GdSi₂/InAlAs₂(001) Schottky junction
functional: ML-r2SCAN with HSE06 band edges
remark: this method failed a lab check; 4f levels left out
Ec − EF at the interface: 0.42 eV

La11Si5 (space group Pm-3m), La migration by the vacancy mechanism, path: the easiest
functional: ML-r2SCAN on a learned potential's paths
activation barrier for hopping: 0.56 eV

amorphous Ca₂Ga₂O₅/GaN stack
functional: ML-r2SCAN with hybrid band edges
remark: a learned potential made the glass; this method failed a lab check
CBO (Ca₂Ga₂O₅ minus GaN): 0.88 eV

single-layer GeSe/Mo(111)
functional: ML-r2SCAN+rVV10 with HSE06 band edges
remark: this method failed a lab check
Ec − EF at the interface: 1.04 eV

Au1 Cu2 Se4 Si1 (space group P6̄m2)
functional: ML-r2SCAN
unscreened plasma frequency: 2.43 eV

melt-quenched amorphous Te₀.₇₇Ge₀.₁₆Se₀.₀₇
functional: an ML model of a learned potential
volumetric mass density: 5.34 g/cc

Zn(0001)/SnO₂(101) (rutile structure)
functional: ML-r2SCAN+rVV10
remark: this method failed a lab check
work of separation W_sep: 1.15 J/m2

Ac1 Pd5 (space group R3̄m)
functional: ML-r2SCAN
G-modulus: 37.7 GPa

Ge1 Na1 S3 Sr3 (space group Pm)
functional: ML-HSE06
predicted band gap: 1.43 eV

Cs15 K3 Na2 S4 Se6 (space group Cm), temp. 300 K
functional: ML-r2SCAN+rVV10
monoisotopic lattice thermal conductivity: 0.46 W m-1 K-1

NbSi₂/Cd₂SeTe(001) Schottky junction
functional: ML-r2SCAN
interfacial energy γ: 1.44 J/m2

Ni16TlGe15 (space group Pm)
functional: ML-r2SCAN
unscreened plasma frequency ωp from the r²SCAN functional: 3.83 eV

orthorhombic YAlO₃(001) contacted by rutile IrO₂(100)
functional: ML-r2SCAN+rVV10 with HSE06 band edges
remark: this method failed a lab check
Ec − EF at the interface: 4.28 eV

melt-quenched amorphous Ga₀.₈₆Si₀.₁₄Ox
functional: ML-r2SCAN+rVV10
remark: a learned potential made the glass
modulus of elasticity in tension: 105 GPa

Ba3 K1 O6 Ta1 (space group R3̄c)
functional: ML-r2SCAN+rVV10
hole effective mass: 5.2 m₀

Ca1 O2 Se1 Sn1 (110) surface (space group P4mm), from the bulk band edges
functional: ML-HSE06
ionization potential (IP): 6.99 eV